| Formula | Symmetry | Case | Method | Valence band maximum below the vacuum level [eV] |
|---|---|---|---|---|
| Nb<sub>2</sub>BiTe<sub>2</sub>Se<sub>3</sub>I<sub>5</sub> | P1, #1 | (010) face | ML-r²SCAN | 5.5 |
| LaMnN<sub>2</sub> | P1, #1 | (101) face | ML-r2SCAN+rVV10 | 2.7 |
| UO(SiO<sub>3</sub>)<sub>2</sub> | Cmc2<sub>1</sub>, #36 | (110) face | ML-r2SCAN+U+rVV10 | 8.0 |
| MnOSe | P2<sub>1</sub>3, #198 | (100) face | ML-r²SCAN | 5.2 |
| Ag<sub>4</sub>AlVO<sub>6</sub> | Pmn2<sub>1</sub>, #31 | (100) face | ML-r²SCAN | 5.8 |
| Mg<sub>2</sub>Be<sub>4</sub>Se<sub>3</sub>SO<sub>2</sub> | P2<sub>1</sub>/c, #14 | (010) face | ML-r²SCAN | 5.8 |
| Mg2Ga2Al2As4SeS | P3m1 | (11-20) surface | ML-r²SCAN | 5.5 |
| C8H20I4N2O2Pb | C2/c | (31-2) surface | ML-r2SCAN+rVV10 | 5.7 |